Formula	Space group	Case	Theory	Tunnelling percent of conductivity
Mg3MnSn2O9	P-3m1, no. 164	evaluated at temperature T = 300 K	ML-r2SCAN+U	7